Within an ML model of a dielectric-dependent hybrid with spin–orbit coupling, Ba0.5Pb0.5Zr0.25Hf0.75O3/CaTiO3 on KTaO3(001) (remark: this method failed a lab check) is found to have a hole barrier from Ba0.5Pb0.5Zr0.25Hf0.75O3 into CaTiO3 of 0.47 eV.
the Sr0.5Ca0.5SnO3/LaSc0.75Lu0.25O3 heterojunction on SrTiO3(001) was studied in an ML model of a dielectric-dependent hybrid with spin–orbit coupling (remark: this method failed a lab check), where its hole barrier from Sr0.5Ca0.5SnO3 into LaSc0.75Lu0.25O3 equals -1.18 eV.
Within an ML model of a dielectric-dependent hybrid with spin–orbit coupling, BiScO3/PbHfO3 on SrZr0.5Ti0.5O3(001) (remark: this method failed a lab check) is found to have a hole barrier from BiScO3 into PbHfO3 of -0.07 eV.
Within an ML model of a dielectric-dependent hybrid with spin–orbit coupling, the LaAl0.75Lu0.25O3/LaScO3 heterojunction on PbSnO3(001) (remark: this method failed a lab check) is found to have a hole barrier from LaAl0.75Lu0.25O3 into LaScO3 of 0.23 eV.
Within an ML model of a dielectric-dependent hybrid with spin–orbit coupling, the β-Al0.25In0.25Ga1.5O3/β-(Al0.625Ga0.375)2O3 heterojunction on β-AlGaO3(−201) (remark: this method failed a lab check) is found to have a hole barrier from β-Al0.25In0.25Ga1.5O3 into β-Al1.25Ga0.75O3 of 0.50 eV.
the Ba0.5Sr0.5ZrO3/PbHfO3 heterojunction on Ba0.5Pb0.5TiO3(001) was studied in an ML model of a dielectric-dependent hybrid with spin–orbit coupling (remark: this method failed a lab check), where its hole barrier from Ba0.5Sr0.5ZrO3 into PbHfO3 equals -1.14 eV.
Within an ML model of a dielectric-dependent hybrid with spin–orbit coupling, the β-Al1.25In0.25Ga0.5O3/β-Al1.5In0.25Ga0.25O3 heterojunction on β-Al1.5Ga0.5O3(001) (remark: this method failed a lab check) is found to have a hole barrier from β-Al1.25In0.25Ga0.5O3 into β-Al1.5In0.25Ga0.25O3 of 0.08 eV.
the β-Al0.75In0.25GaO3/β-(Al0.75In0.25)2O3 heterojunction on β-Al1.25Ga0.75O3(−201) was studied in an ML model of a dielectric-dependent hybrid with spin–orbit coupling (remark: this method failed a lab check), where its hole barrier from β-Al0.75In0.25GaO3 into β-Al1.5In0.5O3 equals 0.08 eV.
Within an ML model of a dielectric-dependent hybrid with spin–orbit coupling, the YInO3/AgSbO3 heterojunction on PbHfO3(001) (remark: this method failed a lab check) is found to have a hole barrier from YInO3 into AgSbO3 of -0.60 eV.
the SrSnO3/CaSnO3 heterojunction on PbSn0.75Ti0.25O3(001) was studied in an ML model of a dielectric-dependent hybrid with spin–orbit coupling (remark: this method failed a lab check), where its hole barrier from SrSnO3 into CaSnO3 equals 0.05 eV.
the PbTiO3/PbSnO3 heterojunction on LaIn0.25Y0.75O3(001) was studied in an ML model of a dielectric-dependent hybrid with spin–orbit coupling (remark: this method failed a lab check), where its hole barrier from PbTiO3 into PbSnO3 equals 0.52 eV.
Within an ML model of a dielectric-dependent hybrid with spin–orbit coupling, the β-(Al0.75In0.25)2O3/β-(Al0.75Ga0.25)2O3 heterojunction on β-Al0.5Ga1.5O3(001) (remark: this method failed a lab check) is found to have a hole barrier from β-Al1.5In0.5O3 into β-Al1.5Ga0.5O3 of 0.12 eV.